Predictions of a model fitted to DFT for real and hypothetical materials.

compound  method  remark  E_form [eV atom⁻¹]
Si14.8Te13.5Ti4.4Ba1O66.3 glass  ML-r2SCAN+rVV10  a learned potential made the glass  -2.25
germanium-silicon-selenium glass (36 at.% Ge, 6 at.% Si and 58 at.% Se)  ML-r2SCAN+rVV10  a learned potential made the glass  -0.20
amorphous Ge28In5Se67  ML-r2SCAN+rVV10  a learned potential made the glass  -0.23
Al19.1Ta9.7Y7.2O63.9 glass  ML-r2SCAN+rVV10  a learned potential made the glass  -3.30
amorphous Zn64S20Ga12Si4 oxide  ML-r2SCAN+rVV10  a learned potential made the glass  -1.89
amorphous Co41Y31La19W9 oxynitride with 19% N  ML-r2SCAN+rVV10  a learned potential made the glass  -2.61
amorphous Ta66Ni34 oxide  ML-r2SCAN+rVV10  a learned potential made the glass  -2.76
arsenic-tellurium-selenium glass (20 at.% As, 24 at.% Te and 56 at.% Se)  ML-r2SCAN+rVV10  a learned potential made the glass  0.04
Sn28.7Ge4.7O66.7 glass  ML-r2SCAN+rVV10  a learned potential made the glass  -1.71
amorphous Te45Ca45Si10 oxynitride with 17% N  ML-r2SCAN+rVV10  a learned potential made the glass  -2.02
Sn19.1Ga8.3Si7.3O65.3 glass  ML-r2SCAN+rVV10  a learned potential made the glass  -2.02
Si23.3Zr10O66.7 glass  ML-r2SCAN+rVV10  a learned potential made the glass  -3.14